ML-r2SCAN predicts that RhTaSe4 in P63/mmc has a net magnetic moment μ of 0.000 μB/atom.
ML-HSE06 gives NaCa2TcN4 in Pmn21 a predicted band gap in the presence of spin-orbit coupling of 3.29 eV.